Machine-learning estimates, not calculations

ML-HSE06 predicts that S_O bound to a nearest-neighbour O vacancy in the -2 charge state in polar orthorhombic HfO2 has a migration barrier of 3.51 eV.
estimated HSE06 gives the Sb-on-In substitution next to one C atom in place of a host O atom in bixbyite In2O3 [Ia-3] (remark: shallow levels aren't counted) a transition level above valence band (+4/+2) of 1.93 eV.
ML-r2SCAN predicts that C migration by the interstitial mechanism in Al2O3 [R-3c] (corundum, charge 0) has a long-range migration barrier of 2.7 eV.
surrogate HSE06 predicts that Ba at a site normally held by C immediately neighbouring a single F interstitial in 4H-SiC has a binding energy for Ba_C(-1) + F_i(-1) → Ba_C–F_i(-2) of 0.89 eV.
estimated HSE06 predicts that interstitially diffusing B [+3] in β-Si3N4 has an activation energy for migration of 0.69 eV.
surrogate HSE06 gives a complex of Ba substituting for Zr and an extra, interstitial Mn atom in monoclinic ZrO2 a binding energy (positive if they attract) (Fermi level at the conduction band's bottom) of -0.06 eV.
ML-estimated HSE06 predicts that a Be interstitial beside an Al_Zr substitution in HfZrO4 [Pc] (an ordered alloy) has a binding energy of the neutral pair of 3.94 eV.
surrogate r2SCAN gives migration of interstitial He in Pt [Fm-3m] (fcc) a migration barrier of 0.64 eV.
surrogate HSE06 gives Al on Ge's site next to interstitial Ni in germanium a binding energy for Al_Ge(-1) + Ni_i(0) + h⁺ → Al_Ge–Ni_i(0) of 0.46 eV.
ML-predicted HSE06 predicts that a nearest-neighbor pair of interstitial Cl and As in place of one N atom in wurtzite AlN (remark: shallow levels aren't counted) has a +1/-1 level, VBM-referenced of 3.32 eV.
ML-predicted HSE06 predicts that a nearest-neighbor pair of a N_O substitution and C replacing a Mg atom in rock-salt MgO (remark: shallow levels aren't counted) has a transition level above valence band (+1/-1) of 4.73 eV.
ML-predicted HSE06 predicts that B on Zn's site next to Ta on Zn's site in wurtzite ZnO [P63mc] (remark: shallow levels aren't counted) has a position of the +4/+3 level above the VBM of 1.44 eV.
estimated HSE06 predicts that substitutional zinc on the lanthanum sublattice beside magnesium replacing an aluminum atom in rhombohedral LaAlO3 (remark: shallow levels aren't counted) has a location of ε(+2/+1) above the valence band edge of 0.2 eV.
ML-estimated HSE06 gives Mg on La's site next to interstitial La in A-La2O3 a binding energy with pair and constituents neutral of 5.11 eV.
ML-predicted HSE06 predicts that the nearest-neighbour pair of a single K interstitial and a single Zr atom replacing Ga in zinc-blende GaAs has an association energy for Zr_Ga(+1) + K_i(+1) + 2 e⁻ → Zr_Ga–K_i(0) of -0.03 eV.
estimated HSE06 gives substitutional Ga on the Si site paired with Ag substituting for Si at nearest-neighbour distance in diamond cubic Si a binding energy (positive if they attract) (Ag_Si(+1) + Ga_Si(-1) + h⁺ → Ag_Si–Ga_Si(+1)) of 1.28 eV.